V2InGaSe4S4 in I41md, at 300 K / ML-r2SCAN+rVV10 / median mean free path Λ of thermal energy carriers 54 nm